Compound	Space group	Case	Functional	Remark	Result
YBTe3	Pc	-	ML-r2SCAN meta-GGA	-	hole mass 0.73 m_e
NaBiPd2Ni	P2/m	-	ML-DFT-LDA	-	shear modulus 26.8 GPa
hexagonal Nb6Al9Cr3GaNi3	P6_3/mmc	-	ML-DFT-LDA	-	shear modulus 105 GPa
a-Nd0.6Al0.4O1.5/4H-SiC interface	-	-	ML-r2SCAN with hybrid band edges	a learned potential made the glass; this method failed a lab check; 4f levels left out	electron barrier 0.56 eV
amorphous In8As32Te10Se50	-	-	ML-r2SCAN+rVV10	a learned potential made the glass	density 4.83 g/cm³
triclinic Sr2Al3Cd6P3O22	P1	-	ML-r2SCAN meta-GGA	-	energy of formation -2.27 eV/atom
LaPt2GaGe	P4/nmm	(001) surface	ML-r2SCAN meta-GGA	-	surface energy 1.34 J/m2
RhAs/Si(001) Schottky contact, with interfacial S	-	-	ML-r2SCAN meta-GGA	-	interface energy 0.27 J/m²
trigonal NaAgSc2O4 (10-13)	P-3m1	-	ML-r2SCAN+rVV10	-	surface energy 1.26 J/m2
amorphous Si0.79Y0.16Al0.05O1.069N0.551	-	-	ML-r2SCAN with HSE06's shift	a learned potential made the glass; this method failed a lab check	estimated Tauc gap 5.06 eV
monoclinic Mn2Cu3Ni2P5O18	C2	-	ML-r2SCAN+U+rVV10	-	energy of formation -2.02 eV/atom
GdAlO3	Ia-3	-	ML-r2SCAN meta-GGA	-	electronic permittivity 3.98
HgTiO3	C2/c	(001) surface	ML-r2SCAN+D3	-	ionization energy 6.79 eV
AgGaHfSe4	P4122	(110) surface	ML-r2SCAN meta-GGA	-	ionization energy 5.70 eV
amorphous In84Sr16 oxide	-	-	ML-r2SCAN meta-GGA	a learned potential made the glass	static dielectric constant 15.2
hexagonal HfTi5	P6/mmm	-	ML-r2SCAN meta-GGA	-	estimated band gap 0.00 eV
Sr(BrO3)2	Cc	temperature: 300	ML-r2SCAN meta-GGA	-	mean lattice thermal conductivity with one isotope of each element at 300 K by the Boltzmann equation in r2SCAN 0.92 W/(m K)
monoclinic PdHfO4	C2/m	-	ML-HSE06 hybrid DFT	-	electronic permittivity 5.35
In0.6875Al0.3125As/In0.1875Al0.75Ga0.0625As0.9375Sb0.0625 on InP(001)	-	-	ML-HSE06 with spin–orbit coupling	this method failed a lab check	electron barrier from the first layer into the second 0.55 eV
triclinic C4H7N7O4	P-1	-	ML-r2SCAN+rVV10	-	hole mass 8.7 m_e
(V,Rb)Ox-inserted amorphous SiO2/HfO2 (inserted cations: 75% V, 25% Rb)	-	-	ML-r2SCAN meta-GGA	a learned potential made the glass; this method failed a lab check; the HfO2 is largely crystalline	threshold shift -0.885 V
amorphous Si0.34Al0.28Sr0.27Hf0.11O1.407N0.122	-	-	ML-r2SCAN+rVV10	a learned potential made the glass	density 4.00 g/cm³
amorphous Si0.55Al0.45O1.62N0.103	-	-	ML-r2SCAN+rVV10	a learned potential made the glass	Young's modulus 100 GPa
HfTe2 contact to MoSSe monolayer (S side down)	-	-	ML-r2SCAN+rVV10 with HSE06 band edges	this method failed a lab check	electron barrier 0.50 eV
Zr2PdGe3	P-4m2	-	ML-r2SCAN, quasi-harmonic to first order	-	mean linear thermal expansion at 300 K by r2SCAN 10.6 10⁻⁶/K
BaTiO3/LaScO3 heterojunction (substrate: KNb0.5Sb0.5O3(001))	-	-	an ML model of a dielectric-dependent hybrid with spin–orbit coupling	this method failed a lab check	electron barrier from the first layer into the second 2.77 eV
Ba2NbGaO6	I4/mmm	-	ML-r2SCAN+U	-	shear modulus 93 GPa
Pt(111) in contact with anti-CdI2-structured Ta2C(01−12)	-	-	ML-r2SCAN+rVV10	this method failed a lab check	work of separation 4.90 J/m²
YCu2 on AlGaSb2(110)	-	-	ML-r2SCAN with HSE06 band edges	this method failed a lab check	electron barrier 0.27 eV
amorphous Ge47Ga16Se37	-	-	ML-r2SCAN+rVV10	a learned potential made the glass	formation energy -0.16 eV/atom
cubic HfFe4Au (100)	F-43m	-	ML-r2SCAN meta-GGA	-	surface energy 2.25 J/m2
Rh3Zn on amorphous HfO2	-	-	ML-r2SCAN meta-GGA	a learned potential made the glass; this method failed a lab check	effective work function 4.48 eV